Surrogate-model predictions

| formula | symmetry | functional | absorption coefficient at 589 nm from direct transitions [per μm] |
|---|---|---|---|
| S₃ScYb | Cmcm | ML-r2SCAN shifted to the HSE06 gap | 13.5 |
| strontium indium sulfide (SrIn₂S₄) | Cccm | ML-r2SCAN+rVV10 shifted to the HSE06 gap | 0.0 |
| O₁₃Sc₂Te₅ | P1̄ | ML-r2SCAN shifted to the HSE06 gap | 0.0 |
| Cl₆DyMoS₄ | P6₃/m | ML-r2SCAN+U+rVV10 shifted to the HSE06 gap | 0.0 |